These calculated values have been blurred a little, so none is exact.

With exchange and correlation described by approximate r2SCAN with HSE06 band edges, the n-type Schottky barrier for TiH2 on Si(110) (remark: this method failed its lab check) is -0.34 eV.
We report the approximate r2SCAN metastable (3−/4−) CTL above the VBM for Zr on Si's site next to a vacancy of Si in alpha-quartz SiO2 (P3221) (remark: Zr_Si–v_Si(-4) can rearrange into a lower defect; Zr_Si–v_Si(-4) has rearranged away from the named sites; Zr_Si–v_Si(-4) may not be converged; Zr_Si–v_Si can rearrange into a lower defect) as 4.35 eV.
Approximate r2SCAN (VASP, relaxed) | B substituting for Si in plane 4 (site 1, 4 Si neighbors) at the a-Ti<sub>0.50</sub>Si<sub>0.50</sub>/Si interface, sample 14 | E<sub>seg</sub> relative to the bulk | about -0.76 eV
Approximate r2SCAN lowest energy found relative to the nearest-neighbour configuration for defects 4.4 Å apart in charge state -2 for Al<sub>Zr</sub>–N<sub>O</sub> in monoclinic ZrO<sub>2</sub> (P2<sub>1</sub>/c): about -0.26 eV.
Property: CBO (Si relative to Si<sub>0.09375</sub>Ge<sub>0.90625</sub>); system: Si0.09375Ge0.90625/Si on Si0.25Ge0.75(110); approximate HSE06 + spin-orbit coupling value: -0.75 eV.
Next is Fe<sub>2</sub>O<sub>3</sub>(0001) with a PbSe(111) overlayer, where approximate r2SCAN+rVV10 with HSE06 band edges puts the CBO (PbSe relative to Fe<sub>2</sub>O<sub>3</sub>) at -0.6 eV.
We consider O migration by the interstitial mechanism in W (Im-3m, bcc), for which the approximate r2SCAN E<sub>mig</sub> for 3D diffusion is 0.5 eV.
Result for interstitial oxygen at the interface of Si<sub>0.5</sub>Ge<sub>0.5</sub> grown on (110)-oriented silicon (1.19×10¹⁴ cm⁻²) (remark: the alloy is an ordered stand-in), approximate HSE06 level, energy of segregation to the interface from within Si<sub>0.5</sub>Ge<sub>0.5</sub>: about 0.04 eV.
Property: CBO (GeO<sub>2</sub> relative to Nb<sub>2</sub>O<sub>5</sub>); system: P3121 GeO2(10-10) on C2/c Nb2O5(100); approximate r2SCAN+rVV10 with HSE06 band edges value: 0.32 eV.
We report the approximate r2SCAN migration energy barrier along the [0 0 1] direction for Sn migration by the interstitial mechanism in Ga2O3 (C2/m, β-phase, charge +4) (remark: r2SCAN's barrier changed by +0.36 eV from the smaller supercell to the larger, so it may not be converged in the cell's size; In r2SCAN a form with the displaced host atom further from the guest, or the host further rearranged, lies up to 0.5 eV below the lowest compact form) as 1.38 eV.
Applied to Se for Si in plane 2 (site 2, with 2 Ti and 3 Si as neighbours) at a contact of amorphous Ti0.50Si0.50 on Si, sample 14, approximate HSE06 + spin-orbit coupling gives the electron SBH shift as 0.3 eV.
For the energy of segregation to the interface from within InP of substitutional Ga on the Al or In site at the In<sub>0.5</sub>Al<sub>0.5</sub>As/InP(001) heterointerface (1.43×10¹⁴ cm⁻²), approximate r2SCAN yields -0.05 eV.
The unrelaxed separation energy per unit area obtained with approximate r2SCAN+rVV10 for ML α-In<sub>2</sub>Se<sub>3</sub> (octahedral In down) in contact with Re(0001) (remark: the sheet didn't stay whole) is 2.95 J/m2.
The (0/−) CTL above the VBM obtained with approximate HSE06 for Cl on S's site next to Cl on S's site in 2H-WS2 (P63/mmc) is about 1.6 eV.
For the P-on-Si defect in atomic layer 4 (site 8, next to 4 Si atoms) of the Si/amorphous Ti<sub>0.50</sub>Si<sub>0.50</sub> junction, wide sample 1, the electron SBH shift expected from approximate HSE06 (VASP, unrelaxed) is about -0.50 eV.
The short answer is that the approximate r2SCAN (VASP) segregation energy per point defect for the Co Σ9(221) GB with interstitial N at site 1 is about -1.02 eV.
Density functional theory with approximate HSE06 puts the CBO (Ge relative to Si<sub>0.25</sub>Ge<sub>0.75</sub>) for the interface of Ge on Si0.25Ge0.75(001) (remark: the alloy is an ordered stand-in) at 0.1 eV.
Here the pairing energy for neutral defects (> 0 is attractive) for Mg<sub>Ga</sub>–Te<sub>P</sub> in GaP is given by approximate HSE06 as about 2.9 eV.
